Estimates from a network trained on simulations for real and hypothetical materials

ML-hybrid DFT (HSE06) gives SrCaYTaO6 (space group P-1) an estimated band gap of 5.58 eV.
ML-hybrid DFT (HSE06) gives Ca6As2P4O21 (space group P21/m) an estimated band gap of 6.14 eV.
ML-hybrid DFT (HSE06) gives BiTeO4 (space group C2/c) an estimated band gap of 0.34 eV.
ML-hybrid DFT (HSE06) gives VY2Cr4O12 (space group I4/mmm) an estimated band gap of 0.32 eV.
ML-hybrid DFT (HSE06) predicts that In7CrN16 (space group R-3) has an estimated band gap of 1.25 eV.
ML-HSE06+D3 gives Cs9Tl3Bi4Se3S9 (space group R3m) an estimated band gap of 1.97 eV.
ML-hybrid DFT (HSE06) predicts that Hf2O(AsO4)2 (space group C2/m) has an estimated band gap of 6.24 eV.
ML-hybrid DFT (HSE06) predicts that Na3CuF7 (space group Cm) has an estimated band gap of 1.48 eV.
ML-hybrid DFT (HSE06) gives C4H5N3BrCl (space group P-1) an estimated band gap of 4.08 eV.
ML-hybrid DFT (HSE06) predicts that Al2Cl3 (space group I4_1md) has an estimated band gap of 3.13 eV.
ML-hybrid DFT (HSE06) predicts that C6H8ClNO (space group P2_1/c) has an estimated band gap of 4.33 eV.
ML-hybrid DFT (HSE06) gives Cs2CuCl3 (space group Pnma) an estimated band gap of 3.95 eV.